Cr2Co3Ir3 (space group Pm)
functional: ML-r2SCAN meta-GGA
plasma frequency: 3.75 eV

Dy7GaO12 (space group C2/c), neutral Ga vacancy, Ga-rich
functional: ML-r2SCAN meta-GGA
formation energy: 8.64 eV

a-SiO<sub>2</sub>/(Mg,Al)O<sub>x</sub>/a-HfO<sub>2</sub> (Mg:Al = 75:25 in the interlayer)
functional: ML-r2SCAN meta-GGA
remark: a learned potential made the glass; this method failed a lab check; the HfO2 is largely crystalline
threshold shift: -0.254 V

film of orthorhombic Ir<sub>2</sub>Si(001) on B1 MgO(100)
functional: ML-r2SCAN+rVV10 with HSE06 band edges
remark: this method failed a lab check
electron barrier: 3.54 eV

Ti16Si3 (space group P42/mcm)
functional: ML-r2SCAN meta-GGA
shear modulus: 55 GPa

monoclinic TaZnC<sub>2</sub>N<sub>5</sub> (space group C2/c, monoclinic), N interstitial
functional: ML-r2SCAN with HSE06 band edges
remark: further charges may be stable
transition level above valence band (+1/0): 1.14 eV

orthorhombic TiGeAs<sub>3</sub> (space group Pna2<sub>1</sub>, orthorhombic)
functional: ML-r2SCAN meta-GGA
formation energy: -0.36 eV per atom

amorphous 78ZnO·11.6Ga<sub>2</sub>O<sub>3</sub>·7.9Al<sub>2</sub>O<sub>3</sub>·2.4In<sub>2</sub>O<sub>3</sub>
functional: ML-r2SCAN+rVV10
remark: a learned potential made the glass
density: 5.15 g/cm³

cubic ScSb(100)/tetragonal Ta<sub>2</sub>Se(001) stack
functional: ML-r2SCAN+rVV10
remark: this method failed a lab check
work of separation: 0.46 J/m²

CsNaSnS₂ (space group C2/m)
functional: ML-r2SCAN+rVV10
mean electron effective mass: 0.55 electron masses

a-Nb<sub>65</sub>As<sub>19</sub>Se<sub>16</sub>
functional: ML-r2SCAN with HSE06's shift
remark: a learned potential made the glass; this method failed a lab check
estimated Tauc gap: 2.67 eV

orthorhombic Zn<sub>6</sub>GaSi<sub>3</sub>Ge<sub>3</sub>P<sub>3</sub>N<sub>18</sub> (space group Pmn2<sub>1</sub>, orthorhombic)
functional: ML-r2SCAN+rVV10
bulk modulus: 200 GPa